Ir/O-terminated diamond (001) contact / ML-r2SCAN with HSE06 band edges (remark: this method failed a lab check) / electron barrier: 2.84 eV
Be5Au on β-Ga2O3(001) / ML-r2SCAN with HSE06 band edges (remark: this method failed a lab check) / electron barrier: -0.25 eV
Mo$_2$N/SiGe (001) contact / ML-r2SCAN with HSE06 band edges (remark: this method failed a lab check) / electron barrier: 0.75 eV
HfC/AlN (10-10) contact / ML-r2SCAN with HSE06 band edges (remark: this method failed a lab check) / electron barrier: 2.59 eV
AuCu$_3$/Si (111) contact / ML-r2SCAN with HSE06 band edges (remark: this method failed a lab check) / electron barrier: 0.66 eV
ScGa$_2$/InP (001) contact / ML-r2SCAN with HSE06 band edges (remark: this method failed a lab check) / electron barrier: 0.19 eV
La4Rh3 on ZnO(000-1) / ML-r2SCAN with HSE06 band edges (remark: this method failed a lab check) / electron barrier: -0.10 eV
Pt$_5$Ga$_3$/InAlP$_2$ (001) contact / ML-r2SCAN with HSE06 band edges (remark: this method failed a lab check) / electron barrier: 1.18 eV
CrP$_2$/ZnO (0001) contact / ML-r2SCAN with HSE06 band edges (remark: this method failed a lab check) / electron barrier: -0.13 eV
NbPtSi on SiGe(001) / ML-r2SCAN with HSE06 band edges (remark: this method failed a lab check) / electron barrier: 0.73 eV
WN/Si (001) contact, with Y segregation / ML-r2SCAN with HSE06 band edges (remark: this method failed a lab check) / electron barrier: 0.26 eV
Mo$_3$Ga/ZnSe (110) contact / ML-r2SCAN with HSE06 band edges (remark: this method failed a lab check) / electron barrier: 0.88 eV